Predictions of a model fitted to DFT for known or invented materials (not simulated directly):

When the ruthenium hydride Ru3H (P-3m1, no. 164) is calculated with ML-r2SCAN, quasi-harmonic to first order, the mean linear thermal expansion coefficient at 300 K from r2SCAN is 6.8 ×10⁻⁶ K⁻¹.
We ran ML-DFT (r2SCAN) on La4Cu2ZnWO12 (C2/m, no. 12) and found that its effective mass of holes is 2.51 m0.
When intermetallic Rh2IrCu (I-4m2, no. 119) is calculated with ML-DFT (r2SCAN), the formation energy is 0.00 eV atom⁻¹.
We ran ML-r2SCAN+rVV10 with HSE06 band edges on a trigonal MgCl2(0001)/cubic MgAl2O4(100) junction and found that its valence band lineup (MgCl2 measured from MgAl2O4) is -0.22 eV.
We ran ML-DFT (r2SCAN) on the cobalt niobium sulfide CoNb2S6 (C2/m, no. 12) and found that its bulk elastic modulus is 38.1 GPa.
When the intermetallic CoRh2 (110) surface (Immm, no. 71) is calculated with an ML model of the study of adsorption in HSE06 (starting from r2SCAN's structures), the H adsorption energy (HSE06) is -0.63 eV.
When amorphous ZrO2 on SiGe3 is calculated with ML-r2SCAN with hybrid band edges (remark: a learned potential made the glass; this method failed a lab check), the conduction band discontinuity (ZrO2 relative to SiGe3) is 1.76 eV.
When the lanthanum nickel titanium oxide La2NiTiO6 (C2/c, no. 15) is calculated with ML-hybrid DFT (HSE06), the electronic contribution to the dielectric constant is 4.87.
When Mg2CdO2Cl2 (C2/m, no. 12) is calculated with ML-DFT (r2SCAN), the effective mass of holes is 2.49 m0.
When Cs2KAlF6 (Fm-3m) is calculated with ML-hybrid DFT (HSE06), the estimated Eg is 9.31 eV.
When amorphous Ba72Sr28 oxide is calculated with ML-DFT (r2SCAN) (remark: a learned potential made the glass), the static dielectric constant is 17.0.
When a (100) slab of ruthenium tungsten oxide Ru2WO6 (P4_2/mnm, no. 136) (from the bulk band edges) is calculated with ML-r2SCAN+U, the ionization energy is 6.15 eV.